| formula | space group | theory | crystal binding energy relative to isolated atoms [eV per atom] |
|---|---|---|---|
| SrAs2O4 | C2 | ML-r2SCAN+rVV10 | 4.76 |
| SrNi3B | P4/mmm | ML-r2SCAN meta-GGA | 4.48 |
| SrBeP2 | Pnma | ML-r2SCAN meta-GGA | 3.90 |
| Ca7SeCl12 | R-3 | ML-r2SCAN+rVV10 | 4.44 |
| YPdMn | P-62m | ML-r2SCAN meta-GGA | 4.40 |
| SrMg2Al | Pmmn | ML-r2SCAN meta-GGA | 2.27 |
| ZrNbAl2C2N2 | P4/mmm | ML-r2SCAN meta-GGA | 6.52 |
| BaGeSe2 | R-3m | ML-r2SCAN+rVV10 | 4.08 |
| LiUS2 | R-3m | ML-r2SCAN+rVV10 | 5.20 |
| Sc5CuPt3Au3 | I-4m2 | ML-r2SCAN meta-GGA | 5.25 |
| Cu3Al2Ge4 | Cmcm | ML-r2SCAN meta-GGA | 3.78 |
| Ba12PtAu6 | R-3 | ML-r2SCAN meta-GGA | 3.28 |